Surrogate-model predictions for possibly hypothetical materials (not calculations)

Compound & Symmetry & Functional & α$_{V}$/3 at 300 K (r2SCAN) [ppm/K] \\
\hline
RbH$_{3}$P$_{2}$O$_{6}$ & P1, no. 1 & ML-r²SCAN, quasi-harmonic to first order & 21.7 \\